Output of a DFT surrogate for materials that may not exist (not calculations).

| formula | theory | remark | volumetric mass density [g/cm3] |
|---|---|---|---|
| melt-quenched amorphous Ga₀.₃₉In₀.₃₉Ge₀.₂₂O₁.₆₁ | ML-r2SCAN+rVV10 | a learned potential made the glass | 5.73 |
| amorphous Al52P39Si9 oxide | ML-r2SCAN+rVV10 | a learned potential made the glass | 2.59 |
| melt-quenched amorphous La₀.₆₇Al₀.₃₃O₁.₅ | ML-r2SCAN+rVV10 | a learned potential made the glass | 5.46 |
| a-B₁₉Ni₆₆Zr₁₅ | ML-r²SCAN | a learned potential made the glass | 8.08 |
| melt-quenched amorphous P₃₈Te₆₂ | ML-r2SCAN+rVV10 | a learned potential made the glass | 4.91 |
| melt-quenched amorphous La₀.₅₂Hf₀.₂₇Pb₀.₂₁O₁.₅₃ | ML-r2SCAN+rVV10 | a learned potential made the glass | 7.52 |
| melt-quenched amorphous In₀.₄₉Ga₀.₃₂Zn₀.₁₉O₁.₄₀₅ | ML-r2SCAN+rVV10 | a learned potential made the glass | 6.19 |
| melt-quenched amorphous Mo₀.₈N₀.₂ | ML-r²SCAN | a learned potential made the glass | 9.45 |
| melt-quenched amorphous Pb₀.₅₅Ta₀.₃₉Nb₀.₀₆O₁.₆₇₅ | ML-r2SCAN+rVV10 | a learned potential made the glass | 7.96 |
| a-B₂₅Ba₇Co₆₈ | ML-r²SCAN | a learned potential made the glass | 7.40 |
| melt-quenched amorphous Zr₀.₅₈Y₀.₂₈Si₀.₁₄O₁.₈₆ | ML-r2SCAN+rVV10 | a learned potential made the glass | 5.03 |
| amorphous Mo46Sn31In23 oxide | ML-r2SCAN+rVV10 | a learned potential made the glass | 5.91 |
| melt-quenched amorphous Si₀.₅₉Ti₀.₂₇Bi₀.₁₄O₁.₉₃ | ML-r2SCAN+rVV10 | a learned potential made the glass | 3.46 |
| melt-quenched amorphous Ge₂₉Sb₂₂Se₁₀Te₃₉ | ML-r2SCAN+rVV10 | a learned potential made the glass | 5.57 |
| melt-quenched amorphous In₀.₅₅Zn₀.₂₃Ga₀.₁₅Si₀.₀₇O₁.₄₂ | ML-r2SCAN+rVV10 | a learned potential made the glass | 6.10 |
| amorphous P54Si23Zn11Ni12 | ML-r²SCAN | a learned potential made the glass | 3.74 |
| a-B₂₃Fe₆₉Ga₈ | ML-r²SCAN | a learned potential made the glass | 7.33 |
| amorphous Co60Ta16Zr24 | ML-r²SCAN | a learned potential made the glass | 9.86 |
| amorphous Ti53Zr32Ni15 | ML-r²SCAN | a learned potential made the glass | 5.83 |
| melt-quenched amorphous Ta₀.₃₇Hf₀.₃₄La₀.₂₉O₂.₀₄ | ML-r2SCAN+rVV10 | a learned potential made the glass | 7.94 |
| melt-quenched amorphous Sr₀.₃₁Al₀.₃Ga₀.₂₈Hf₀.₁₁O₁.₄ | ML-r2SCAN+rVV10 | a learned potential made the glass | 4.81 |
| amorphous K70Co25B5 oxide | ML-r2SCAN+rVV10 | a learned potential made the glass | 3.49 |
| melt-quenched amorphous Si₀.₅₃Al₀.₃₄Y₀.₁₃OxNy (N/(N+O) = 0.38) | ML-r2SCAN+rVV10 | a learned potential made the glass | 3.26 |
| a-Co₆₃Fe₁₆Ta₂₁ | ML-r²SCAN | a learned potential made the glass | 11.23 |
| amorphous Te74Zr19Mg7 oxynitride with 36% N | ML-r2SCAN+rVV10 | a learned potential made the glass | 5.28 |
| melt-quenched amorphous Li₀.₅₅Al₀.₄₁Y₀.₀₄OxNy (N/(N+O) = 0.46) | ML-r2SCAN+rVV10 | a learned potential made the glass | 2.80 |
| melt-quenched amorphous B₁₆Fe₅₂Si₃₂ | ML-r²SCAN | a learned potential made the glass | 6.14 |
| melt-quenched amorphous Ge₃₃In₆₀Te₇ | ML-r2SCAN+rVV10 | a learned potential made the glass | 6.35 |
| melt-quenched amorphous Ge₈S₃₈Si₂₀Te₃₄ | ML-r2SCAN+rVV10 | a learned potential made the glass | 3.50 |
| amorphous Hf59Ta31La10 oxide | ML-r2SCAN+rVV10 | a learned potential made the glass | 8.67 |
| melt-quenched amorphous Al₀.₇₈Hf₀.₂₂OxNy (N/(N+O) = 0.5) | ML-r2SCAN+rVV10 | a learned potential made the glass | 5.04 |
| amorphous Zr66Co25B9 oxynitride with 41% N | ML-r2SCAN+rVV10 | a learned potential made the glass | 5.43 |